Estimates, from a fitted model

# ML-estimated energy gap [electron-volts]; ML-estimated modulus of rigidity [GPa]; ML-estimated volume per atom [Å³]
Cs$_{3.4}$Rb$_{0.6}$Cu$_{3}$Bi$_{9}$S$_{17}$ = 0.67, 19.2, 27.0
Mg$_{2}$Se$_{4}$Sn = 1.77, 22.5, 25.0
Cr6HgMn3S16Sc2 = 1.12, 35.0, 18.93
In0.6Ga0.4N = 1.61, 75, 13.68
Rh0.7Tb0.3Br3 = 1.75, 8.6, 28.9
C$_{8}$H$_{10}$K$_{2}$N$_{1.2}$O$_{0.8}$Ni = 3.03, 7.4, 11.20
Ga$_{4}$S$_{8}$Sn = 2.87, 21.0, 22.8
BaBeP$_{2}$Zn (P$\bar{3}$m1, #164) = 1.35, 42.2, 20.4
Lu$_{0.9985}$Tb$_{0.0015}$AlO$_{3}$ = 7.99, 125, 9.95
Ge$_{0.32}$Sn$_{0.68}$O = 1.34, 31.4, 16.77
Ba$_{3}$Na$_{2}$Se$_{4}$ = 3.04, 18.2, 31.5
LaTeO3F = 4.28, 30.1, 15.71
calcium disulphide = 2.66, 32.2, 21.5
P$_{0.77}$AgSb$_{0.23}$ = 0.90, 20.1, 19.89
Ba2Al2CdP4 = 1.77, 32.4, 24.8
Tl1.9K0.1In2SeS3 = 2.25, 15.0, 26.3